All results below come from a machine-learned surrogate that estimates what the named method would give; none is a calculation or measurement. Some random noise has been added.

Q: What is the ML-predicted r2SCAN relaxed work of separation (cost per unit area of detaching the film, with the impurity on the more favourable face) for a layer of Ag(001) on a substrate of TiSi2(111) (C49 structure) with an amount of Zr equivalent to 0.85 ML sandwiched between them (remark: not checked against measurements)? A: 2.4 J/m².
As for substitutional B on the Si site at the interface between Sc3Si5 (AlB2 type with ordered vacancies) and SiGe(001) (remark: an idealized interface), the dopant segregation energy (best interface site relative to the semiconductor interior, negative if the interface is preferred) with ML-predicted r2SCAN comes out at about -1.3 eV.
ML-predicted r2SCAN+rVV10 predicts the relaxed adhesion energy (work per area to split the interface, minimized over which surface keeps the impurity) for Au(001) on Al-ended Nb2AlC(0001) (211 MAX structure) with 1.3e15 atoms/cm² of B between them (remark: this method has passed no lab check, and failed one on pairs that react) to be 2.35 J/m².
Within ML-predicted HSE06, the complex binding energy (sum of the two neutral formation energies minus that of the neutral pair) for the Zr interstitial in the first coordination shell of Fe at an interstitial site in BeO (P63mc) comes to 0.0 eV.
